According to ML-r²SCAN, amorphous zirconium-hafnium-tungsten (47 at.% Zr, 33 at.% Hf and 20 at.% W) (remark: a learned potential made the glass) has a mass per unit volume of 10.95 g/cm³.

According to ML-r2SCAN+rVV10, amorphous Hf24.2Si14.2O30.8N30.8 (remark: a learned potential made the glass) has a mass per unit volume of 7.59 g/cm³.

At the ML-r2SCAN+rVV10 level, amorphous La26.1Si12.5Sr1.6O47.8N12 (remark: a learned potential made the glass) shows a mass per unit volume of 5.42 g/cm³.

At the ML-r²SCAN level, amorphous zirconium-gold-copper (80 at.% Zr, 11 at.% Au and 9 at.% Cu) (remark: a learned potential made the glass) shows a mass per unit volume of 7.72 g/cm³.

According to ML-r2SCAN+rVV10, amorphous lanthanum-germanium-selenium-sulfur (8 at.% La, 25 at.% Ge, 20 at.% Se and 47 at.% S) (remark: a learned potential made the glass) has a mass per unit volume of 3.50 g/cm³.

At the ML-r2SCAN+rVV10 level, amorphous Bi27.7Zr10.2O62 (remark: a learned potential made the glass) shows a mass per unit volume of 7.65 g/cm³.

According to ML-r2SCAN+rVV10, amorphous Ca15.4Ge14.2Si8.8O61.5 (remark: a learned potential made the glass) has a mass per unit volume of 3.47 g/cm³.

At the ML-r²SCAN level, amorphous iron-boron-phosphorus (74 at.% Fe, 10 at.% B and 16 at.% P) (remark: a learned potential made the glass) shows a mass per unit volume of 7.05 g/cm³.